Machine-learning estimates, not calculations

monoclinic HfO2 (P21/c, No. 14), Mn_Hf–Ba_Hf complex by ML-predicted HSE06 => binding energy (positive if they attract) (Ba_Hf(-2) + Mn_Hf(-2) → Ba_Hf–Mn_Hf(-4)) -0.52 eV
beta-Ga2O3, Cu_i–v_O complex by ML-predicted HSE06 => binding energy (positive if they attract) (v_O(+2) + Cu_i(+1) → v_O–Cu_i(+3)) -0.21 eV
hexagonal GaN, Cu_i–Mn_Ga complex by ML-HSE06 => binding energy (positive if they attract) (Mn_Ga(-1) + Cu_i(+1) → Mn_Ga–Cu_i(0)) 1.06 eV
α-SnO (P4/nmm, No. 129), Y_Sn–Al_Sn complex by ML-estimated HSE06 (remark: shallow levels aren't counted) => transition level below conduction band (+1/0) 0.53 eV
α-Al2O3 (R-3c), C on O's site next to Li on Al's site by ML-HSE06 => binding energy (positive if they attract) (C_O(+4) + Li_Al(0) → C_O–Li_Al(+4)) 5.61 eV
4H-SiC (P63mc), Mg on Si's site next to S on Si's site by surrogate HSE06 (remark: shallow levels aren't counted) => transition level above valence band (+1/0) 0.4 eV
bixbyite In2O3 (Ia-3, No. 206), Cl_i–Mg_In complex by ML-estimated HSE06 (remark: shallow levels aren't counted) => transition level above valence band (+1/0) 0.45 eV
hexagonal La2O3 (P-3m1, No. 164), Mn_i–In_La complex by ML-predicted HSE06 => binding energy (positive if they attract) (In_La(0) + Mn_i(0) → In_La–Mn_i(0)) 0.57 eV
wurtzite AlN (P63mc, No. 186), Ti_Al–Mn_Al complex by surrogate HSE06 => binding energy (positive if they attract) (Mn_Al(-1) + Ti_Al(0) → Mn_Al–Ti_Al(-1)) 0.3 eV
Si2N2O (Cmc21, No. 36), Sn_Si–Ca_Si complex by estimated HSE06 (remark: shallow levels aren't counted) => transition level above valence band (-2/-3) 6.48 eV
zinc-blende InP (F-43m, No. 216), vacancy-assisted diffusion of substitutional carbon on phosphorus sites, neutral charge state by ML-r2SCAN => migration barrier 2.24 eV
zinc-blende GaAs (F-43m), In on Ga's site next to interstitial vanadium (V, which isn't a vacancy) by surrogate HSE06 => binding energy (positive if they attract) (between neutral defects) 0.09 eV